Estimated by a model fitted to DFT

film of Pm3̄m NbIr₃ (100) on I4/mmm NbGa₃ (001) / ML-estimated r²SCAN+rVV10 / work of separation: 5.9 J/m2